Estimates from a network trained on simulations for materials that may not exist (not first-principles results).

ML-r2SCAN, without spin-orbit coupling, over all directions gives trigonal SnK2P2S6 (P-3, No. 147) an effective mass of electrons of 0.54 m_0.
ML-DFT-r2SCAN gives NiSi3 on amorphous Al2O3 with 4.5 O/nm² between them (remark: a learned potential made the glass) an ideal work of separation with unrelaxed surfaces of 2.50 J/m^2.
ML-HSE06+SOC gives the In0.9375Ga0.0625As0.9375Sb0.0625–In0.8125Al0.1875As0.75P0.25 heterointerface grown on InAs(110) (remark: this method failed a lab check) an electron barrier from In0.9375Ga0.0625As0.9375Sb0.0625 into In0.8125Al0.1875As0.75P0.25 of 0.25 eV.
ML-DFT-r2SCAN predicts that the (010) surface of NbMn2B4 (C2/m) has a work function φ of 4.30 eV.
ML-DFT-r2SCAN predicts that Al2GaBi3O9 (C2/m) has a bulk modulus B of 149 GPa.
ML-r2SCAN+rVV10 predicts that monolayer Sb2Te3 on CuZn(110) has a work of separation without relaxation of 0.82 J/m^2.
ML-r2SCAN+rVV10 predicts that NaPbYS3 (P21/m) has an effective mass of electrons of 0.64 m_0.
ML-r2SCAN+rVV10 with HSE06 band edges gives TiO2-ended SrTiO3(001) (cubic perovskite structure) covered by CuAu(101) a Schottky barrier Φn of 0.42 eV.
ML-DFT-r2SCAN gives KTi2SbSe6 (P-31m) a bulk modulus B of 23.7 GPa.
ML-r2SCAN with HSE06 band edges predicts that the Ge(i) defect in monoclinic ordered Ge0.5Si0.5Se2 (Pc, No. 7) (optimal growth conditions for forming the defect) (remark: further charges may be stable) has an E_form (EF at midgap) of 1.72 eV.
ML-r2SCAN+rVV10, without spin-orbit coupling, over all directions predicts that triclinic C19H12F6O (P-1, No. 2) has an effective mass of electrons of 6.6 m_0.
ML-r2SCAN+rVV10, averaged at 300 K gives Li2TlCa4InO8 (Cmmm) a direction-averaged hole mass of 1.68 m_0.